Calculated results with some random noise added

We ran approximate DFT-HSE06 on a substitutional Hf impurity at the La site adjacent to a La vacancy (HfLa–VLa) in hexagonal La2O3 in P-3m1, trigonal and found that its (0/2-) defect level above the top of the valence band is 1.64 eV.
We ran approximate DFT-HSE06 on a substitutional Ti impurity at the In site adjacent to a substitutional Zn impurity at the In site (TiIn–ZnIn) in bixbyite In2O3 and found that its (+/0) defect level above the top of the valence band is 0.52 eV.
We ran approximate DFT-HSE06 on an oxygen divacancy (VO–VO) in rutile TiO2 (remark: sensitive to the host's soft mode; v_O–v_O(+4) may not be converged) and found that its (4+/0) defect level above the top of the valence band is 3.37 eV.
When a substitutional Li impurity at the Zn site adjacent to a substitutional W impurity at the In site (LiZn–WIn) in InGaZnO4 in P2/m, monoclinic (alloy in an ordered configuration) is calculated with approximate DFT-HSE06, the (2+/+) defect level above the top of the valence band is 2.19 eV.